Values estimated by a neural network for real and hypothetical materials

| Crystal | Symmetry | Case | Theory | Ionization potential [eV] |
|---|---|---|---|---|
| Ca5VAs4O17 | C2/m | (001) surface, from the bulk band edges | ML-hybrid DFT (HSE06) | 6.50 |
| clerite (MnSb2S4) | - | (101) surface plane, from the bulk band edges | ML-hybrid DFT (HSE06) | 5.68 |
| LaCo2F7 | Cm | (201) surface, from the bulk band edges | ML-r2SCAN+U | 6.80 |
| Ge3(PO4)F3 | R3 | (10-10) surface, from the bulk band edges | ML-DFT (r2SCAN) | 7.43 |